Estimates for ideal, clean interfaces

| crystal | theory | remark | W_sep [J m⁻²] |
|---|---|---|---|
| film of Sc5Ge3(0001) [P63/mcm] on ThNi2(0001) [P6/mmm] | estimated r2SCAN+rVV10 | - | 3.6 |
| film of NbSb2(20-1) [C2/m] on LiPb(10-11) [R-3m] | estimated r2SCAN+rVV10 | - | 1.24 |
| film of YSi2(001) [I41/amd] on Na(110) [Im-3m] | estimated r2SCAN+rVV10 | - | 1.21 |
| film of W5Si3(110) [I4/mcm] on YNi2(110) [Fd-3m] | estimated r2SCAN+rVV10 | - | 4.42 |
| film of ZrSi(010) [Cmcm] on NaCl(100) [Fm-3m] | estimated r2SCAN+rVV10 | this method failed a lab check: work of separation | 0.57 |
| film of Cu3Al(001) [Pmmn] on W(110) [Im-3m] | estimated r2SCAN+rVV10 | - | 4 |
| film of W5Si3(101) [I4/mcm] on Pt3Si(11-1) [C2/m] | estimated r2SCAN+rVV10 | - | 3.95 |
| film of Zr5Ge3(10-10) [P63/mcm] on PrScO3(001) [Pnma] | estimated r2SCAN+rVV10 | this method failed a lab check: work of separation | 2.44 |
| film of In(001) [I4/mmm] on WN(10-10) [P-6m2] | estimated r2SCAN+rVV10 | - | 0.91 |
| film of YbPd(111) [Pm-3m] on CaMg2As2(0001) [P-3m1] | estimated r2SCAN+rVV10 | this method failed a lab check: work of separation | 1.55 |
| Pnma YAlO3(100) on R-3m RbDyO2(10-14) | estimated r2SCAN+rVV10 | - | 1.23 |
| Pm-3m ScRh3(111) on Fm-3m Li2Te(111) | estimated r2SCAN+rVV10 | this method failed a lab check: work of separation | 1.09 |
| Im-3m Ta(100) on P63/mmc CuS(0001) | estimated r2SCAN+rVV10 | - | 4.66 |
| P4/mbm V3B2(100) on Fm-3m NaBr(110) | estimated r2SCAN+rVV10 | this method failed a lab check: work of separation | 1.2 |
| film of TiAl3(101) [I4/mmm] on TmMg(110) [Pm-3m] | estimated r2SCAN+rVV10 | - | 2.59 |
| film of Na(110) [Im-3m] on GeTe(11-20) [R3m] | estimated r2SCAN+rVV10 | this method failed a lab check: work of separation | 0.85 |
| film of LaAlO3(10-14) [R-3c] on TlF(100) [Pbcm] | estimated r2SCAN+rVV10 | - | 0.55 |
| Pb(001) on LaInO3(010) | estimated r2SCAN+rVV10 | this method failed a lab check: a work of adhesion's change between two substrates | 1.76 |
| film of Er(0001) [P63/mmc] on ZnGeN2(100) [Pna21] | estimated r2SCAN+rVV10 | this method failed a lab check: work of separation | 3.43 |
| film of PbS(100) [Fm-3m] on FeSi(100) [P213] | estimated r2SCAN+rVV10 | - | 1.91 |
| P63/mmc NiSb(10-10) on P4/nmm ZrS(001) | estimated r2SCAN+rVV10 | - | 0.59 |
| film of Au(111) [Fm-3m] on HfO2(10-1) [P21/c] | estimated r2SCAN+rVV10 | this method failed a lab check: work of separation | 0.89 |
| Pm-3m VRh3(100) on Im-3m V(100) | estimated r2SCAN+rVV10 | - | 5.01 |
| I-43d Sc4C3(110) on F-43m GaSb(110) | estimated r2SCAN+rVV10 | - | 2.22 |
| film of Ba3P2O8(0001) [R-3m] on Ge4As2Te7(0001) [R-3m] | estimated r2SCAN+rVV10 | - | 0.27 |
| Cu(001) on RhSi(001) (FeSi structure) | estimated r2SCAN+rVV10 | this method has passed no lab check, and failed one on pairs that react | 2.86 |
| film of Sb(0001) [R-3m] on SiC(110) [F-43m] | estimated r2SCAN+rVV10 | this method failed a lab check: work of separation | 1.35 |
| Pm-3m BaMoO3(100) on Cmcm Nb2B3(010) | estimated r2SCAN+rVV10 | - | 3.26 |
| film of Sr2Ru3O10(10-1) [C2/m] on MnPt(001) [P4/mmm] | estimated r2SCAN+rVV10 | - | 4.55 |
| film of TaSi2(0001) [P6422] on TlInTe2(110) [I4/mcm] | estimated r2SCAN+rVV10 | this method failed a lab check: work of separation | 1.36 |
| film of V2GaC(0001) [P63/mmc] on V3Si(100) [Pm-3n] | estimated r2SCAN+rVV10 | - | 4.91 |
| P6/mmm TiB2(0001) on P63/mmc Os(0001) | estimated r2SCAN+rVV10 | - | 6.19 |